Machine-learning estimates for materials that may not exist (not calculations):

amorphous Fe67Ge12B21 (at.%) / ML-r²SCAN (remark: a learned potential made the glass) / density: 7.38 g/cm³
Ca3MgBe2S6 (C2, monoclinic) / ML-B3LYP / electronic permittivity: 4.61